| formula | symmetry | theory | conduction-band effective mass [m_e] |
|---|---|---|---|
| Mg(AlO)2(PO4)2 | C2/m | ML-r2SCAN+U | 4.6 |
| RhCoCa3Se6 | No. 2 | ML-r2SCAN+U | 1.64 |
| TcS2I2 | No. 12 | ML-r2SCAN+rVV10 | 2.45 |
| CdTlCsCl6 | No. 149 | ML-r2SCAN+rVV10 | 1.20 |
| In20H22Te2N2O8 | No. 2 | ML-r2SCAN+rVV10 | 0.50 |
| Si7F16 | R-3 | ML-r2SCAN+U | 2.8 |
| LaNb3O9 | Pnma | ML-r²SCAN | 1.13 |
| CdSi2O5 | No. 1 | ML-r²SCAN | 0.52 |